Machine-learning estimates, not calculations

At the ML-estimated DFT-HSE06 level, a Co interstitial next to As incorporated on the O sublattice in baddeleyite (zirconium dioxide) shows a binding energy (positive if they attract) (between neutral defects) of 2.31 eV. At the surrogate DFT-HSE06 level, Ta incorporated on the Hf sublattice next to B incorporated on the Hf sublattice in HfSiO₄ (hafnium orthosilicate) (I4₁/amd, no. 141) shows a binding energy (positive if they attract) (Fermi level at the valence band's top) of -0.27 eV. According to ML-estimated DFT-HSE06, Al on Zr's site next to Ti on Zr's site in HfZrO4 (Pc) (an ordered alloy) has a binding energy (positive if they attract) (Al_Zr(0) + Ti_Zr(0) → Al_Zr–Ti_Zr(0)) of 0.2 eV. According to ML-DFT-HSE06, Te on P's site next to a vacancy of In in zinc-blende InP (F-43m) has a binding energy (positive if they attract) (Te_P(+1) + v_In(-2) → Te_P–v_In(-1)) of 1.38 eV. According to estimated DFT-HSE06, a K interstitial next to a Cl interstitial in α-germanium has a binding energy (positive if they attract) (Fermi level at mid-gap) of 0.05 eV. At the surrogate DFT-HSE06 level, a Li interstitial next to C incorporated on the Al sublattice in alpha-aluminum oxide shows a binding energy (positive if they attract) (between neutral defects) of 4.67 eV. According to ML-estimated DFT-HSE06, Te on C's site next to interstitial Co in 4H-SiC (P63mc) has a binding energy (positive if they attract) (Te_C(0) + Co_i(-1) → Te_C–Co_i(-1)) of 0.59 eV. At the ML-DFT-HSE06 level, a native N interstitial next to I incorporated on the N sublattice in wurtzite aluminum nitride shows a binding energy (positive if they attract) (Fermi level at the conduction band's bottom) of 1.53 eV. At the estimated DFT-HSE06 level, Fe on B's site next to Sn on B's site in BN (F-43m) shows a binding energy (positive if they attract) (Fe_B(0) + Sn_B(+1) → Fe_B–Sn_B(+1)) of 0.09 eV. At the ML-DFT-HSE06 level, a F interstitial next to Te incorporated on the O sublattice in HfO₂ (hafnia) (Pca2₁, no. 29) shows a binding energy (positive if they attract) (Fermi level at the conduction band's bottom) of 0.61 eV. At the ML-predicted DFT-HSE06 level, a vacancy of Si next to interstitial Li in beta-Si3N4 (P63/m) shows a binding energy (positive if they attract) (Fermi level at the valence band's top) of 1.05 eV. According to ML-estimated DFT-HSE06, interstitial Fe next to interstitial vanadium (V, which isn't a vacancy) in wurtzite GaN (P63mc) has a binding energy (positive if they attract) (Fe_i(+2) + vanadium_i(+3) → Fe_i–vanadium_i(+5)) of -1.86 eV. According to estimated DFT-HSE06, a Be interstitial next to Mo incorporated on the Ga sublattice in zinc-blende gallium antimonide (F4̄3m, no. 216) has a binding energy (positive if they attract) (Mo_Ga(+1) + Be_i(0) → Mo_Ga–Be_i(+1)) of 0.66 eV. According to ML-estimated DFT-HSE06, Mo on Ge's site next to Zr on Ge's site in rutile GeO2 (P42/mnm) has a binding energy (positive if they attract) (Mo_Ge(+2) + Zr_Ge(0) → Mo_Ge–Zr_Ge(+2)) of 0.23 eV. At the estimated DFT-HSE06 level, Ge incorporated on the Sn sublattice next to Ga incorporated on the Sn sublattice in romarchite (stannous oxide) shows a binding energy (positive if they attract) (between neutral defects) of 0.02 eV. At the estimated DFT-HSE06 level, a vacancy of Mo next to interstitial Li in 2H-MoS2 (P63/mmc) shows a binding energy (positive if they attract) (Fermi level at the conduction band's bottom) of 1.92 eV.